SrY2S4 [Pnma, no. 62] | ML-r2SCAN meta-GGA (remark: without LO-TO splitting) | highest phonon wavenumber at q = 0 (without LO–TO splitting) 346 cm⁻¹